Surrogate-model predictions

diamond, Ag_C-Ru_C complex by ML-HSE06 -> binding energy (positive if they attract) (Ag_C(-2) + Ru_C(0) → Ag_C–Ru_C(-2)) 4.84 eV
low quartz (SiO2), B occupying one Si site and As occupying one O site on neighbouring sites by surrogate HSE06 -> binding energy (positive if they attract) (As_O(+2) + B_Si(0) → As_O–B_Si(+2)) 4.6 eV
diamond-cubic Ge, Ti_Ge-V_Ge pair by ML-estimated HSE06 -> binding energy (positive if they attract) (Fermi level at the conduction band's bottom) 0.75 eV
zinc-blende GaP (F-43m), nearest-neighbour configuration of Al substituting for Ga and the Sn-on-Ga substitution by ML-predicted HSE06 -> binding energy in the neutral charge state 0.02 eV